# Estimates from a network trained on simulations for materials that may not exist (not calculations)

| Formula | Symmetry | System | Functional | Result |
|---|---|---|---|---|
| Er9CoPd8CuPb9 | I-4m2 | - | ML-DFT-r2SCAN | bulk modulus 88 GPa |
| zirconium monosulfide | Fm-3m | (100) surface | an ML model of the study of adsorption in HSE06+D4 (starting from r2SCAN's structures) | E_ads of CO (HSE06+D4) -1.10 eV |
| KSe2F9 | P-1 | (1-11) surface | ML-r2SCAN+rVV10 | specific surface energy 0.21 J m-2 |
| amorphous As48Ge18Se30S4 | - | - | an ML model of a learned potential | specific mass 4.35 g/cc |